{"formula": "BaSnSb2S6", "sg": "P-31c", "xc": "ML-r2SCAN+rVV10", "remark": "without LO-TO splitting", "highest optical phonon frequency at Γ [cm-1]": 335}
{"formula": "GaAs/In0.375Ga0.625As on InP(001)", "xc": "ML-HSE06 + spin-orbit coupling", "remark": "this method failed a lab check", "valence band discontinuity ΔE_v (positive if higher in GaAs) [eV]": 0.12}
{"formula": "DyMnCu4Zn2", "sg": "P4/mmm", "xc": "ML-r2SCAN", "formation energy per atom [eV atom⁻¹]": -0.14}
{"formula": "amorphous 80SrO·14ZnO·6SiO2", "xc": "ML-r2SCAN", "remark": "a learned potential made the glass", "ε_s": 13.4}
{"formula": "ordered K0.5Rb0.5In2B2C2N3", "sg": "I41/a", "xc": "ML-r2SCAN", "electronic dielectric permittivity ε_el (r2SCAN meta-GGA)": 4.73}
{"formula": "Ag(111) on SnO2(101) (rutile structure)", "xc": "ML-r2SCAN+rVV10 with HSE06 band edges", "n-type Schottky barrier height [eV]": -0.10}
{"formula": "monolayer BiOI/TiSe2 interface", "xc": "ML-r2SCAN+rVV10", "unrelaxed work of adhesion [J/m^2]": 0.24}
{"formula": "Ba3Ni4As4", "sg": "C2/m", "case": "(601) surface", "xc": "an ML model of the study of adsorption in HSE06+D4 (starting from r2SCAN's structures)", "O adsorption energy (HSE06+D4) [eV]": -0.63}
{"formula": "Mg8CdIr7F48", "sg": "R-3", "xc": "ML-HSE06", "predicted electronic band gap [eV]": 0.70}
{"formula": "Sr3Zr5Al3Zn4Cu2", "sg": "P-6m2", "xc": "ML-r2SCAN", "G [GPa]": 34.6}
{"formula": "TmCu2Ge2(105) surface", "sg": "I4/mmm", "xc": "ML-PBEsol", "surface energy σ [J/m^2]": 1.32}
{"formula": "Sb2AsTe2", "sg": "C2/m", "xc": "ML-r2SCAN", "G [GPa]": 14.5}
{"formula": "amorphous 55.8SiO2·16.3Y2O3·27.9SnO2", "xc": "ML-r2SCAN+rVV10", "remark": "a learned potential made the glass", "volumetric mass density [g/cm^3]": 4.21}
{"formula": "Si3Ru(012) surface", "sg": "Immm", "xc": "ML-r2SCAN", "work function φ [eV]": 4.76}
{"formula": "Mg2Y contact to AlGaAs2 (001)", "xc": "ML-r2SCAN", "interface energy per unit area [J/m^2]": -1.05}
{"formula": "Sc", "sg": "P63/mmc", "case": "Al in dilute solid solution", "xc": "ML-r2SCAN", "heat of solution with respect to the pure elemental solute [eV]": -1.02}
{"formula": "amorphous Si50Co46Mg4 oxide", "xc": "an ML model of a learned potential", "volumetric mass density [g/cm^3]": 2.90}
{"formula": "Sr0.5Ca0.5TiO3/KTaO3 interface on a (001) NaTa0.25Nb0.75O3 substrate", "xc": "an ML model of a dielectric-dependent hybrid + spin-orbit coupling", "remark": "this method failed a lab check", "conduction band discontinuity ΔE_c (positive if higher in KTaO3) [eV]": -0.21}
{"formula": "Nb42Co40C18 amorphous alloy (2.610 g/cm3)", "xc": "ML-r2SCAN+rVV10", "remark": "a learned potential made the glass", "formation energy relative to the pure elements [eV atom⁻¹]": 0.16}
{"formula": "Y4Ge3S12", "sg": "P-1", "case": "vacant yttrium site (Va_Y)", "xc": "ML-r2SCAN with HSE06 band edges", "remark": "further charges may be stable", "(+1/0) defect level above the top of the valence band [eV]": 0.97}
{"formula": "Ni2TcGe", "sg": "Fm-3m", "xc": "ML-r2SCAN", "α_V/3 at 300 K [10⁻⁶/K]": 13.1}
{"formula": "CoFe2(110) surface", "sg": "Immm", "xc": "an ML model of the study of adsorption in HSE06 (starting from r2SCAN's structures)", "O adsorption energy (HSE06) [eV]": -0.66}
{"formula": "ErSi on α-Ga2O3(0001)", "xc": "ML-r2SCAN with HSE06 band edges", "remark": "this method failed a lab check; 4f levels left out", "n-type Schottky barrier height [eV]": -0.02}
{"formula": "Na4MnCo3B4O12", "sg": "P-6", "xc": "ML-r2SCAN+U", "predicted electronic band gap [eV]": 1.99}